Neural-network predictions for possibly hypothetical materials (not simulated directly)

With ML-r2SCAN+rVV10, we obtain for a neutral Se vacancy in SrZnSbSe3 [C2] (Se-rich) a formation energy of 2.0 eV.